amorphous P₀.₈₆Ga₀.₁₄Ox by ML-r²SCAN+rVV10 (remark: a learned potential made the glass) -> density 2.68 g/cm³
Y₃Zn₁₀B₂IrRu (space group I4̄m2) by ML-r²SCAN -> shear modulus 57 GPa
Au(001) on LaScO3(100) (orthorhombic perovskite structure) by ML-r²SCAN+rVV10 with HSE06 band edges -> electron barrier 3.06 eV
amorphous Hf₀.₅₈Zr₀.₃₁Ti₀.₁₁Ox by ML-r²SCAN+rVV10 (remark: a learned potential made the glass) -> formation energy -3.67 eV/atom
Mg₃Sb₆O₁₁ (space group P3̄m1), magnesium–antimony anti-site defect pair, charge: 0 by ML-r²SCAN -> energy to exchange two nearby atoms 2.02 eV
Sb₂Te₃ monolayer/IrO₂(110) interface by ML-r²SCAN+rVV10 -> unrelaxed work of separation 1.44 J/m²
Ra₅As₄(100) slab (space group Cmce), from the bulk band edges by ML-r²SCAN+rVV10 -> ionization potential 4.14 eV
interface between Rh(001) and LaAlO₃(101̄4) by ML-r²SCAN+rVV10 with HSE06 band edges -> electron barrier 2.05 eV